| crystal | space group | case | method | formation energy E$_f$ [eV] |
|---|---|---|---|---|
| MnCo2In4 | P4/mmm | neutral In vacancy, In-rich | ML-r²SCAN | 1.51 |
| H1 N2 Nb4 | C2/m | neutral missing N atom ($\mathrm{v_{N}}$), nitrogen-rich environment | ML-r²SCAN | 2.79 |
| Al1 Ga1 Se1 Te1 | P6$_3$mc | neutral missing Se atom ($\mathrm{v_{Se}}$), selenium-rich environment | ML-r²SCAN | 3.56 |
| B3 Ga1 O16 Sc1 W3 | P$\bar{1}$ | neutral missing O atom ($\mathrm{v_{O}}$), oxygen-rich environment | ML-r2SCAN+U | 5.06 |
| Au4 In3 La2 | Cmce | neutral missing La atom ($\mathrm{v_{La}}$), lanthanum-rich environment | ML-r²SCAN | 3.06 |
| Au2 Cu3 Si2 | Pbam | neutral missing Si atom ($\mathrm{v_{Si}}$), silicon-rich environment | ML-r²SCAN | 0.13 |
| Hf1 Pt2 Zn1 | Fm$\bar{3}$m | neutral missing Pt atom ($\mathrm{v_{Pt}}$), platinum-rich environment | ML-r2SCAN+rVV10 | 1.21 |
| Ba7 Sb1 Se5 | Cmcm | neutral missing Ba atom ($\mathrm{v_{Ba}}$), barium-rich environment | ML-r2SCAN+rVV10 | 1.81 |